Within ML-r2SCAN, amorphous Fe-B-Si (38 at.% B and 10 at.% Si, balance Fe) (remark: a learned potential made the glass; the modulus is about 15% above a fully relaxed glass's) is found to have a Young modulus of 221 GPa.

A neutral Sc vacancy in YSc2Hf6Al3 (P4/mmm) (Sc-rich) was studied in ML-r2SCAN, where its formation energy equals 1.92 eV.

Within an ML model of an optimally tuned hybrid with spin-orbit coupling, Bi2MoO6 (P2_1) is found to have a predicted VBM–CBM gap of 3.29 eV.

Within ML-HSE06, GaSe(SeH) (Cmc2_1) is found to have an optical permittivity ε_opt of 5.61.

Within ML-r2SCAN+rVV10 with HSE06 band edges, Pm-3m LiTl(110) on Fm-3m CaS(100) (remark: this method failed a lab check) is found to have a Schottky barrier to the conduction band of 0.72 eV.

Within ML-r2SCAN+U, PtOF2 (P2_1/c) (remark: without LO-TO splitting) is found to have a highest optical phonon frequency at Γ of 758 cm^-1.

A neutral Sr vacancy in Sr2La10Sn2Ge5 (P222) (Sr-rich) was studied in ML-r2SCAN, where its formation energy equals 1.48 eV.

amorphous lead lanthanum oxide (La/(Pb+La) = 0.41) was studied in ML-r2SCAN+rVV10 (remark: a learned potential made the glass), where its Young modulus equals 41.2 GPa.

Within ML-r2SCAN+rVV10 with HSE06 band edges, 1L GaSe contacted by Cu3Au (111) (remark: this method failed a lab check) is found to have a Schottky barrier to the conduction band of 0.77 eV.

the KFeI3(110) surface (Pnma) was studied in ML-r2SCAN, where its surface formation energy equals 0.14 J/m².

The (100) surface of IrNiSi4 (P2/m) was studied in ML-BEEF-vdW, on RPBE's structures, where its CO adsorption energy (BEEF-vdW) equals -0.71 eV.

Within ML-r2SCAN, Sc3RuGa2Al3 (P-62m) is found to have a modulus of elasticity in shear of 65 GPa.